Rough figures, taken from calculations and perturbed at random

diamond cubic Si in Fd-3m, Ge occupying one Si site and one C atom in an interstitial position side by side / approximate HSE06 / energy of the +1/0 transition above the valence band top: 0.04 eV